Surrogate-model predictions

calcium fluoride (Fm-3m, cubic), interstitial Pd (Pd_i) diffusion, fluorite-type, 2+ charge state / surrogate HSE06 / migration barrier: 2.17 eV
ordered Hf0.5Zr0.5O2 (Pc, monoclinic), interstitial Fe (Fe_i) diffusion, ordered ferroelectric, 3+ charge state / ML-estimated r²SCAN / migration barrier: 2.39 eV
lanthanum oxide (P-3m1, trigonal), interstitial I (I_i) diffusion, hexagonal, 3+ charge state / surrogate HSE06 / migration barrier: 1.54 eV
SnO2 (P42/mnm), Mn migration by the interstitial mechanism, rutile, charge +1 / surrogate r²SCAN / migration barrier: 0.45 eV